These calculated values have been blurred a little, so none is exact.

Going by approximate HSE06, the ε(−1/−2) − Ev for a vacancy of W next to interstitial H in 2H-WSe2 (P63/mmc) should be about 0.61 eV.
For reference, the approximate HSE06 ε(−2/−4) − Ev for the (Zn_{Al}–Si_{Al}) defect complex in corundum (alumina) (remark: some electrons of Si_Al–Zn_Al(-4) may be the host's own; Si_Al–Zn_Al(-4) may not be converged) is 8.0 eV.
Question: For the (P_{Si}–Mg_{Si}) defect complex in alpha-quartz silica (P3221, trigonal) (remark: the host may rearrange around Mg_Si–P_Si(-3); Mg_Si–P_Si(-3) may not be converged), what is the ε(−1/−3) − Ev in approximate HSE06? Answer: 7.3 eV.
The predicted ε(0/−2) − Ev for the (P_{Si}–Al_{Si}) defect complex in zircon-type hafnium silicate (remark: Al_Si–P_Si(-2) has rearranged away from the named sites), using approximate HSE06, is 6.65 eV.
Turning to the (Mg_{Hf}–La_{Hf}) defect complex in hafnium oxide (HfO2) (Pca21, orthorhombic) (remark: the host may rearrange around La_Hf–Mg_Hf(+1)), the approximate HSE06 ε(+1/0) − Ev amounts to about 0.68 eV.
Modelling the (Ti_{Si}–C_{N}) defect complex in β-silicon nitride (P63/m, hexagonal) with approximate r2SCAN, one finds that the ε(0/−1) − Ev is about 0.8 eV.
The approximate PBE0 data give the ε(+2/+1) − Ev for Mg on Si's site next to interstitial Li in α-quartz SiO2 (P3221) (remark: the host may rearrange around Mg_Si–Li_i(+2)) as 1.4 eV.
Entry for the (S_{Si}–Au_{Si}) defect complex in diamond cubic silicon (Fd-3m, cubic): approximate HSE06 ε(0/−1) − Ev = about 0.55 eV.
Method: approximate HSE06; property: ε(−2/−3) − Ev; structure: the (V_{La}–Hf_{La}) defect complex in A-type lanthanum oxide; value: about 5.17 eV.
Applied to a Pt_{Si} center in diamond cubic silicon (Fd-3m, cubic), approximate HSE06 gives the ε(0/−1) − Ev as about 1.03 eV.
Based on approximate HSE06, the ε(−3/−4) − Ev for the (V_{O}–V_{O}) defect complex in monoclinic hafnium oxide (remark: at or just beyond a band edge in HSE06) is estimated at 6.21 eV.
The ε(+1/0) − Ev that approximate r2SCAN assigns to the (Y_{Hf}–Y_{Hf}) defect complex in HZO (HfZrO4) (Pc, monoclinic, alloy in an ordered configuration) (remark: the host may rearrange around Y_Hf–Y_Hf(+1)) is about 0.27 eV.
[approximate r2SCAN] The ε(+2/+1) − Ev for the (O_{i}–Ge_{La}) defect complex in A-lanthanum oxide is about 0.5 eV.
If approximate PBE0 is used for the (Ca_{Al}–C_{Al}) defect complex in alpha-alumina, the resulting ε(−2/−3) − Ev is about 6.51 eV.
